Surrogate-model predictions

When Fm-3m CaF$_{2}$(110) deposited on R-3c LaAlO$_{3}$(01-12) is calculated with ML-predicted r²SCAN+rVV10, the work of separation is 1.12 J/m². We ran ML-predicted r²SCAN+rVV10 on Pm-3m Ni3Si(110) on P6/mmm BaAg5(11-21) and found that its work of separation is 2.5 J/m². When P6$_{3}$/mcm Hf$_{5}$Si$_{3}$(0001) deposited on Pm-3m ZrIr$_{3}$(100) is calculated with ML-predicted r²SCAN+rVV10, the work of separation is 5.32 J/m². When Fm-3m Cu(110) deposited on P-6m2 InSe(0001) is calculated with ML-predicted r²SCAN+rVV10 (remark: this method failed a lab check: work of separation), the work of separation is 0.93 J/m². When P6$_{3}$/mcm Zr$_{5}$Ge$_{3}$(10-10) deposited on Pm-3m NbRh$_{3}$(110) is calculated with ML-predicted r²SCAN+rVV10, the work of separation is 4.82 J/m². When Pm-3m ScPt(111) deposited on P6$_{3}$/mmc BN(0001) is calculated with ML-predicted r²SCAN+rVV10 (remark: this method failed a lab check: work of separation), the work of separation is 0.52 J/m². When Pnma BaCu2S2(101) on F-43m AlAs(111)B is calculated with ML-predicted r²SCAN+rVV10, the work of separation is 1.21 J/m². When Fm-3m CaF$_{2}$(111) deposited on R-3m SrUO$_{4}$(01-12) is calculated with ML-predicted r²SCAN+rVV10, the work of separation is 1.08 J/m². We ran ML-predicted r²SCAN+rVV10 on I4/mmm Bi$_{2}$O$_{2}$Se(103) deposited on Pm-3m RbAu(110) and found that its work of separation is 0.59 J/m². When Im-3m Li(110) deposited on Pbca HfO$_{2}$(001) is calculated with ML-predicted r²SCAN+rVV10 (remark: this method failed a lab check: work of separation), the work of separation is 1.82 J/m². We ran ML-predicted r²SCAN+rVV10 on Fm-3m Pt(111) deposited on I4/mcm Ir$_{3}$Si(110) and found that its work of separation is 4.43 J/m². We ran ML-predicted r²SCAN+rVV10 on R-3m PdCoO2(0001) on F-43m SiGe(110) (remark: this method failed a lab check: work of separation) and found that its work of separation is 4.36 J/m². We ran ML-predicted r²SCAN+rVV10 on P4132 Nb3Al2C(110) on P63/m Ti3Se4(10-10) and found that its work of separation is 2.14 J/m². We ran ML-predicted r²SCAN+rVV10 on Im-3m Nb(110) deposited on Pm-3m HoMg(110) and found that its work of separation is 2.88 J/m². We ran ML-predicted r²SCAN+rVV10 on P6$_{3}$/mmc Nb$_{4}$AlC$_{3}$(0001) deposited on I4$_{1}$22 CdAs$_{2}$(110) (remark: this method failed a lab check: work of separation) and found that its work of separation is 2.65 J/m². We ran ML-predicted r²SCAN+rVV10 on P-42$_{1}$c Pd$_{4}$Se(110) deposited on R-3m Sr$_{3}$V$_{2}$O$_{8}$(01-12) (remark: this method failed a lab check: work of separation) and found that its work of separation is 1.21 J/m². We ran ML-predicted r²SCAN+rVV10 on Fm-3m Al(110) deposited on Pm-3m CsPbBr$_{3}$(110) (remark: this method failed a lab check: work of separation) and found that its work of separation is 0.43 J/m². We ran ML-predicted r²SCAN+rVV10 on I4/mmm Li2CN2(101) on Cmc21 K2S3(100) and found that its work of separation is 0.28 J/m². When P63/mmc Co(0001) on P42/mnm CrO2(100) is calculated with ML-predicted r²SCAN+rVV10, the work of separation is 1.97 J/m². We ran ML-predicted r²SCAN+rVV10 on P6$_{3}$/mmc Zr(0001) deposited on Pm-3m LaPb$_{3}$(100) and found that its work of separation is 2.35 J/m². We ran ML-predicted r²SCAN+rVV10 on Fd-3m ZrW$_{2}$(111) deposited on Pm-3m HoHg(110) and found that its work of separation is 3.39 J/m². When I4/m Nb4N5(100) on P63mc CdSe(10-10) is calculated with ML-predicted r²SCAN+rVV10 (remark: this method failed a lab check: work of separation), the work of separation is 1.24 J/m². When P6$_{3}$/mmc TiSe(10-10) deposited on Im-3m Nb(110) is calculated with ML-predicted r²SCAN+rVV10, the work of separation is 2.58 J/m². We ran ML-predicted r²SCAN+rVV10 on P6$_{3}$/mmc Os(0001) deposited on I4/mmm SrGa$_{4}$(101) and found that its work of separation is 3.43 J/m². When P-3m1 SrZn$_{2}$As$_{2}$(10-11) deposited on P4/nmm AgLaOS(001) is calculated with ML-predicted r²SCAN+rVV10, the work of separation is 1.34 J/m². We ran ML-predicted r²SCAN+rVV10 on P6$_{3}$/mmc La(0001) deposited on P4bm Ba$_{2}$TiSi$_{2}$O$_{8}$(100) (remark: this method failed a lab check: work of separation) and found that its work of separation is 1.33 J/m². When Imma BaPbO$_{3}$(121) deposited on F-43m TiPtGe(110) is calculated with ML-predicted r²SCAN+rVV10, the work of separation is 4.22 J/m². We ran ML-predicted r²SCAN+rVV10 on Pm-3m SrMg(100) deposited on Pm-3m CsBr(100) (remark: this method failed a lab check: work of separation) and found that its work of separation is 0.32 J/m². When Si-terminated CoSi(111) with an Ir(111) overlayer is calculated with ML-predicted r²SCAN+rVV10 (remark: this method has passed no lab check, and failed one on pairs that react), the work of separation is 4.1 J/m². We ran ML-predicted r²SCAN+rVV10 on Ti$_{2}$N(111) with an Ir(001) overlayer (remark: this method has passed no lab check, and failed one on pairs that react) and found that its work of separation is 4.72 J/m². We ran ML-predicted r²SCAN+rVV10 on Cmcm Nb$_{2}$B$_{3}$(010) deposited on I-42d ZnCN$_{2}$(110) (remark: this method failed a lab check: work of separation) and found that its work of separation is 1.77 J/m². When P4/mbm YB$_{4}$(100) deposited on P6$_{3}$/mmc Mg(0001) is calculated with ML-predicted r²SCAN+rVV10, the work of separation is 1.78 J/m².